Surrogate-model predictions for known or invented materials (not first-principles results):

formula  space group  system  method  result
MgNi2TeO6  R3  neutral oxygen vacancy (V_O)  ML-r2SCAN meta-GGA  change of the net moment by a vacancy 0.00 μB
Ga8Sn2Bi  C2/m  -  ML-r2SCAN meta-GGA  lowest plasmon 13 eV